Estimated by a model fitted to DFT

We ran ML-estimated r2SCAN+rVV10 on cubic LaRu2(100) grown on tetragonal MgAs4(101) (remark: this method failed a lab check: work of separation) and found that its work of separation W_sep is 2.61 J m⁻².
We ran ML-estimated r2SCAN+rVV10 on hexagonal ruthenium(10-10) grown on bcc sodium(110) and found that its work of separation W_sep is 1.8 J m⁻².
When cubic scandium trialuminide (100) grown on cubic calcium oxide (100) is calculated with ML-estimated r2SCAN+rVV10 (remark: this method failed a lab check: work of separation), the work of separation W_sep is 0.79 J m⁻².
We ran ML-estimated r2SCAN+rVV10 on L12 VIr3(110) grown on tetragonal tetrapalladium sulfide (110) and found that its work of separation W_sep is 5.16 J m⁻².
When P-6m2 WC(10-10) on Fd-3m ZnCr2O4(110) is calculated with ML-estimated r2SCAN+rVV10 (remark: this method failed a lab check: work of separation), the work of separation W_sep is 1.46 J m⁻².
When AlB2-type ytterbium disilicide (11-20) grown on tetragonal yttrium phosphate (100) is calculated with ML-estimated r2SCAN+rVV10 (remark: this method failed a lab check: work of separation), the work of separation W_sep is 0.73 J m⁻².
We ran ML-estimated r2SCAN+rVV10 on the nickel(001)/α-silicon nitride-type silicon nitride (0001) interface (remark: this method failed its lab check) and found that its work of separation W_sep is 2.96 J m⁻².
When cubic LuRh2(110) grown on tetragonal Mn3Ga(001) is calculated with ML-estimated r2SCAN+rVV10, the work of separation W_sep is 3.86 J m⁻².
We ran ML-estimated r2SCAN+rVV10 on hexagonal ruthenium(0001) grown on hexagonal nickel nitride (11-21) and found that its work of separation W_sep is 4.57 J m⁻².
When hexagonal beryllium(0001) grown on trigonal titanium ditelluride (0001) is calculated with ML-estimated r2SCAN+rVV10, the work of separation W_sep is 0.43 J m⁻².
We ran ML-estimated r2SCAN+rVV10 on tetragonal niobium phosphide (001) grown on cubic MgSe2(100) (remark: this method failed a lab check: work of separation) and found that its work of separation W_sep is 3.04 J m⁻².
We ran ML-estimated r2SCAN+rVV10 on cubic Laves phase ScNi2(100) grown on rhombohedral scandium borate (10-14) (remark: this method failed a lab check: work of separation) and found that its work of separation W_sep is 1.31 J m⁻².
We ran ML-estimated r2SCAN+rVV10 on tetragonal Hf3Ge(100) grown on fcc cobalt(100) and found that its work of separation W_sep is 4.06 J m⁻².
We ran ML-estimated r2SCAN+rVV10 on trigonal V6C5(0001) grown on fluorite-type PtIn2(110) and found that its work of separation W_sep is 2.72 J m⁻².
When fcc cobalt(110) grown on orthorhombic Ti9Se2(100) is calculated with ML-estimated r2SCAN+rVV10, the work of separation W_sep is 4.94 J m⁻².
When trigonal Ni2In3(10-10) grown on zircon-type NbBO4(110) is calculated with ML-estimated r2SCAN+rVV10 (remark: this method failed a lab check: work of separation), the work of separation W_sep is 1.13 J m⁻².
We ran ML-estimated r2SCAN+rVV10 on the niobium(110)/barium oxide (110) interface (remark: this method failed a lab check: a work of adhesion's change between two substrates) and found that its work of separation W_sep is 1.71 J m⁻².
We ran ML-estimated r2SCAN+rVV10 on tin selenide (010) (Cmcm) grown on cubic lead titanate (100) and found that its work of separation W_sep is 0.51 J m⁻².
When tetragonal iron platinum (101) grown on fcc lead(100) is calculated with ML-estimated r2SCAN+rVV10, the work of separation W_sep is 1.95 J m⁻².
When cubic lead sulfide (100) grown on monoclinic Ga4GeO8(001) is calculated with ML-estimated r2SCAN+rVV10, the work of separation W_sep is 0.76 J m⁻².
When kagome CoSn(0001) grown on CsCl-type NdCd(111) is calculated with ML-estimated r2SCAN+rVV10, the work of separation W_sep is 3.35 J m⁻².
We ran ML-estimated r2SCAN+rVV10 on P4/mmm K2PdCl4(001) on F-43m BeS(100) and found that its work of separation W_sep is 0.54 J m⁻².
We ran ML-estimated r2SCAN+rVV10 on C40 niobium digermanide (10-10) grown on cubic barium stannate (110) (remark: this method failed a lab check: work of separation) and found that its work of separation W_sep is 2.24 J m⁻².
We ran ML-estimated r2SCAN+rVV10 on Fm-3m TiC(100) on I41/amd Mo2N(001) and found that its work of separation W_sep is 4.63 J m⁻².
When tetragonal SrGa4(112) grown on cubic YZn(100) is calculated with ML-estimated r2SCAN+rVV10, the work of separation W_sep is 2.06 J m⁻².
When P4132 Ta3Al2C(100) on Fm-3m K2SnCl6(100) is calculated with ML-estimated r2SCAN+rVV10 (remark: this method failed a lab check: work of separation), the work of separation W_sep is 1.28 J m⁻².
We ran ML-estimated r2SCAN+rVV10 on hexagonal rhenium(0001) grown on cubic niobium-germanium(110) and found that its work of separation W_sep is 4.78 J m⁻².
When bcc niobium(110) grown on cubic boron phosphide (100) is calculated with ML-estimated r2SCAN+rVV10 (remark: this method failed a lab check: work of separation), the work of separation W_sep is 4.08 J m⁻².
We ran ML-estimated r2SCAN+rVV10 on Al(001) on N-ended Ti3AlN(001) (antiperovskite structure) (remark: this method has passed no lab check, and failed one on pairs that react) and found that its work of separation W_sep is 2.32 J m⁻².
When fluorite thorium dioxide (111) grown on trigonal Hf2N2S(01-11) is calculated with ML-estimated r2SCAN+rVV10, the work of separation W_sep is 1.15 J m⁻².
We ran ML-estimated r2SCAN+rVV10 on cubic strontium titanate (100) grown on orthorhombic potassium niobate (100) and found that its work of separation W_sep is 1.08 J m⁻².
When monoclinic bismuth dioxide (100) grown on cubic carbon(110) is calculated with ML-estimated r2SCAN+rVV10, the work of separation W_sep is 0.52 J m⁻².